Machine-learning estimates for materials that may not exist (not simulated directly)

We ran ML-r2SCAN+rVV10 on a-Ga0.75Zr0.25O1.625 (remark: a learned potential made the glass) and found that its Young's modulus (Y) is 119 GPa.
We ran ML-r2SCAN+rVV10 on a-HfAlOxNy (Hf:Al = 78:22, O:N = 72:28) (remark: a learned potential made the glass) and found that its density (d) is 8.76 g/cm^3.